| formula | functional | shortest interatomic distance across the interface [Å] |
|---|---|---|
| Mg(0001) on Cu(100) | ML-r²SCAN+rVV10 | 2.53 |
| PaAs(100) on HoTe(100) | ML-r²SCAN+rVV10 | 2.91 |
| InGaAs2(100) [zincblende (110)] on SrAgP(10-10) | ML-r²SCAN+rVV10 | 2.44 |
| RbBr(100) on SrTiO3(100), coincidence cell 2 | ML-r²SCAN+rVV10 | 2.81 |